Values estimated by a neural network for possibly hypothetical materials (not calculations)

We ran ML-r²SCAN with hybrid band edges on Ga2AsSb with an a-Al0.9Dy0.1O1.5 overlayer (remark: a learned potential made the glass; this method failed a lab check; 4f levels left out) and found that its conduction-edge offset (Al0.9Dy0.1O1.5 relative to Ga2AsSb) is 2.63 eV.
We ran ML-r²SCAN+rVV10 on Rb3Al2 (C2/c) and found that its bare plasma frequency ω_pl is 1.68 eV.
When Ca2MgCrN4 (Pmn21) is calculated with ML-r2SCAN, the predicted band gap E_g is 1.70 eV.
We ran ML-r²SCAN+rVV10 with HSE06 band edges on monoclinic Ta2O5(100)/monoclinic ZrMo2O8(20-1) and found that its valence band offset E_v(Ta2O5) − E_v(ZrMo2O8) is 0.40 eV.
When a β-(Al0.125Ga0.875)2O3/β-Ga2O3 heterostructure, strained to β-Al0.75Ga1.25O3 (001) is calculated with an ML model of a dielectric-dependent hybrid + spin-orbit coupling (remark: this method failed a lab check), the valence band offset E_v(β-Al0.25Ga1.75O3) − E_v(β-Ga2O3) is -0.01 eV.
We ran ML-r2SCAN on Li8TiO6 (R-3) and found that its electronic part of the relative permittivity at the r²SCAN level is 3.39.
We ran ML-r²SCAN+rVV10 with HSE06 band edges on TiAl(101) on La2SiO5(100) (X1 oxyorthosilicate structure) and found that its φ_Bn is 1.84 eV.
We ran ML-r2SCAN on the crystalline Zr3Co–a-ZrO2 interface, with 7 O/nm² at the interface (remark: a learned potential made the glass) and found that its work of separation W_sep without relaxation is 3.54 J/m2.
When a-Sn0.46W0.35Zr0.19Ox is calculated with ML-r²SCAN+rVV10 (remark: a learned potential made the glass), the modulus of elasticity in tension is 82 GPa.
When cubic NaBr(100) deposited on orthorhombic AgCd2GaS4(010) is calculated with ML-r²SCAN+rVV10 (remark: this method failed a lab check), the separation work is 0.33 J/m2.
When the K(110)–SiO2(101) (α-cristobalite structure) interface is calculated with ML-r²SCAN+rVV10 with HSE06 band edges, the φ_Bn is 1.79 eV.
When SrMnF6 (R-3) is calculated with ML-r²SCAN+U, the predicted band gap E_g is 3.94 eV.
When RuPtAl2(001) (P21) is calculated with ML-r2SCAN, the specific surface energy is 1.98 J/m2.
We ran ML-r²SCAN with HSE06 band edges on an O interstitial in Fe2Pd2O5 (P42/m) (remark: further charges may be stable) and found that its charge-state transition level (−1/0) referenced to the VBM is 1.46 eV.
We ran an ML model of the study of adsorption in HSE06 (starting from r²SCAN's structures) on LaPtAl(101) (Pnma) and found that its CO adsorption energy (HSE06) is -1.55 eV.
When the Zr3La–a-Al2O3 interface is calculated with ML-r2SCAN (remark: a learned potential made the glass), the work of separation W_sep without relaxation is 2.90 J/m2.
When a ZnCdSe (62.5% Zn)/Al0.6875Ga0.3125As0.6875Sb0.3125 heterostructure, strained to GaAs (110) is calculated with ML-HSE06 + spin-orbit coupling (remark: this method failed a lab check), the valence band offset E_v(Zn0.625Cd0.375Se) − E_v(Al0.6875Ga0.3125As0.6875Sb0.3125) is -1.06 eV.
When monolayer MoSSe (S side down) contacted by Nb(110) is calculated with ML-r²SCAN+rVV10, the ideal work of separation (unrelaxed) is 2.16 J/m2.
When an In0.125Al0.4375Ga0.4375N/AlGaN (12.5% Al) heterostructure, strained to GaN (10−10) is calculated with ML-HSE06 + spin-orbit coupling (remark: this method failed a lab check), the conduction band offset E_c(Al0.125Ga0.875N) − E_c(In0.125Al0.4375Ga0.4375N) is 0.03 eV.
When NbAu3 (P4/mmm) is calculated with ML-r2SCAN, the orientation-averaged linear expansion coefficient α(300 K) is 13.9 ppm/K.
When a-Ta0.62Zr0.21Ga0.17Ox is calculated with ML-r2SCAN (remark: a learned potential made the glass), the ε(0) is 17.7.
We ran ML-r2SCAN on Sr5Ta6Nb4N5 (C2) and found that its room-temperature resistivity is 46.1 micro-ohm cm.
When tetragonal PbTiO3(210)/monoclinic YTaO4(11-1) is calculated with ML-r²SCAN+rVV10 with HSE06 band edges, the valence band offset E_v(PbTiO3) − E_v(YTaO4) is 1.68 eV.
We ran ML-r²SCAN+rVV10 on the Cr(110)–YAlO3(100) (orthorhombic perovskite type) interface (remark: this method failed a lab check) and found that its ideal work of separation (W_sep) is 2.00 J/m2.
When KAl2GeAs (P2/m) (for T = 300 K) is calculated with ML-r²SCAN+rVV10, the κ_lat without phonon-isotope scattering is 6.0 W/m·K.
We ran ML-r²SCAN+U on SbMoO4(010) (Cmmm) (from the bulk band edges) and found that its valence band maximum below the vacuum level is 5.78 eV.
We ran ML-RPBE on RbCr3O8(001) (C2/m) and found that its DFT-RPBE adsorption energy E_ads of H is -0.37 eV.
When MnAlH6 (P-1) is calculated with ML-r²SCAN+U (remark: without LO-TO splitting), the highest optical phonon frequency at Γ is 2192 cm⁻¹.
We ran ML-r2SCAN on a dilute Ge solute in Pt (Fm-3m) and found that its solution energy relative to the elemental solute is -0.72 eV.
When a dilute Ir solute in fcc copper is calculated with ML-r2SCAN, the solution energy relative to the elemental solute is 0.34 eV.
We ran ML-r2SCAN on Sr3La3Si4 (Amm2) and found that its bulk modulus is 46.4 GPa.
When monolayer PdSe2 contacted by Rh(111) is calculated with ML-r²SCAN+rVV10 with HSE06 band edges (remark: this method failed a lab check), the φ_Bn is 1.02 eV.